Estimates, from a fitted model

# ML-estimated thermal conductivity λ [W/(m K)]; ML-estimated enthalpy of formation [eV/atom]; ML-estimated melting point [kelvin]
Cd0.24Be0.76Se is 6.1 -0.8 1600
Im-3 Co12W is 25.1 0.02 1523
H3Pr is 4.58 -0.60 1357
P0.97Sb0.03F5 is 1.79 -2.7 202
InBiS3 is 0.82 -0.52 1108
P6_3/m P4Sn3 is 3.77 -0.13 893
CsSe3 is 0.61 -0.61 650
O7ScSi2Yb is 4.91 -3.5 2173
GaGeTe3 is 1.04 -0.27 840
Y0.95Tb0.05BO3 is 4.96 -3.5 1889
Al3AsSe3 is 2.59 -1.0 1499
H2O2Pb is 2.25 -1.0 688
NdPdSb is 1.62 -1.2 1672
P4Pd3Zr3 is 5.2 -1.1 1810
P1.2Sb0.8O5 is 8.5 -2.1 1369
O4SiTi is 6.1 -3.2 1677
F-43m Zr0.8V0.2CoSb is 8.1 -0.66 1731
CeFeLa is 2.87 -0.05 861
Ca4S10Zr3 is 1.74 -2.1 1661
Ni0.85Ti0.15CoSb is 4.60 -0.24 1317
HgK2Se4Si is 0.56 -0.9 989
Hg0.7Be0.3Te is 0.87 -0.24 977
Zn3CdGe4P8 is 12.7 -0.24 1192
Co2F24K5P3 is 1.32 -2.9 651
Ba2OSe is 2.23 -2.6 1836
K9ZnSiP5 is 0.93 -0.57 999
N6OV4 is 9.8 -1.0 1657
H4O6PbS is 0.92 -1.2 681
PbTe0.45Se0.35S0.19O0.01 is 0.92 -0.43 1160
Bi12S29 is 1.30 -0.25 878
Pnma AsOF3 is 1.97 -2.0 345
LaMn4P12 is 6.7 -0.54 1510